Surrogate-model predictions for real and hypothetical materials (not simulated directly)

According to ML-r²SCAN+U, KBaLuMo$_3$O$_{12}$ in Cc, no. 9 (remark: without LO-TO splitting) has a top zone-centre optical mode of 960 cm^-1.
At the ML-r2SCAN level, Ba$_4$Ta$_2$MoO$_{12}$ in R3m, no. 160 (remark: without LO-TO splitting) shows a top zone-centre optical mode of 877 cm^-1.
According to ML-r²SCAN+U, Ni$_2$Mo$_3$O$_8$ in P6$_3$mc, no. 186 (remark: without LO-TO splitting) has a top zone-centre optical mode of 805 cm^-1.
At the ML-r²SCAN+rVV10 level, K$_2$NpBr$_6$ in Fm$\bar{3}$m, no. 225 (remark: without LO-TO splitting) shows a top zone-centre optical mode of 206 cm^-1.
According to ML-r2SCAN, AlTaO$_4$ in I4$_1$/a, no. 88 (remark: without LO-TO splitting) has a top zone-centre optical mode of 852 cm^-1.
According to ML-r2SCAN, Sr2Fe3CuSe4O8 in P-1 (remark: without LO-TO splitting) has a top zone-centre optical mode of 743 cm^-1.
According to ML-r²SCAN+rVV10, GeMoSe$_4$ in P1, no. 1 (remark: without LO-TO splitting) has a top zone-centre optical mode of 342 cm^-1.
According to ML-r2SCAN, ZnSb$_2$ in Pa$\bar{3}$, no. 205 (remark: without LO-TO splitting) has a top zone-centre optical mode of 178 cm^-1.